Approximate values from a learned model for known or invented materials (not calculations)

film of Fm-3m DyH2(111) on P4_2/nmc ZrO2(001), lattice match 4; ML-r²SCAN+rVV10 with HSE06 band edges (remark: this method failed a lab check; 4f levels left out); E_F − E_v at the interface 4.94 eV
film of Fm-3m Ag(110) on Pm-3m RbGeI3(110); ML-r²SCAN+rVV10 with HSE06 band edges (remark: this method failed a lab check); E_F − E_v at the interface -0.05 eV
film of Pmn2_1 WTe2(001) on R-3 CaSnO3(01-12); ML-r²SCAN+rVV10 with HSE06 band edges (remark: this method failed a lab check); E_F − E_v at the interface 2.36 eV
film of Fm-3m Ag(111) on P2_1/c Ag2SiS3(001); ML-r²SCAN+rVV10 with HSE06 band edges (remark: this method failed a lab check); E_F − E_v at the interface 1.47 eV